## As4HfPY3Zr2 (C2/m, #12)
ML-r²SCAN results
plasma energy ħω_p: 3.61 eV

## I41/a CaWO4(001) on R-3m Bi2GeTe4(0001)
ML-r2SCAN+rVV10 with HSE06 band edges results
ΔEv (CaWO4 relative to Bi2GeTe4): -3.40 eV

## As12Ge8P4Pd7W (P1, #1)
ML-r²SCAN results
predicted electronic band gap: 0.00 eV

## rhombohedral SrSn2As2 (0001) deposited on tetragonal ZnF2 (100)
ML-r2SCAN+rVV10 with HSE06 band edges results
remark: this method failed a lab check
Schottky barrier Φn: 0.39 eV

## Ti6NiGe2 (P4/mmm)
ML-r²SCAN results
plasma energy ħω_p: 2.70 eV

## a-W13.4Ge12.2Pb4.9O69.5
ML-r²SCAN results
remark: a learned potential made the glass
low-frequency dielectric constant: 9.9

## a-Ge0.9Sc0.1O1.42N0.35/monolayer WS2 interface
ML-r2SCAN with hybrid band edges results
remark: a learned potential made the glass; this method failed a lab check
ΔEc (Ge0.9Sc0.1O1.42N0.35 relative to WS2): 0.29 eV

## orthorhombic perovskite BaTiO3 (100) on a hexagonal Mg (10-10) substrate
ML-r2SCAN+rVV10 results
remark: this method failed a lab check
work of interfacial separation: 1.67 J/m2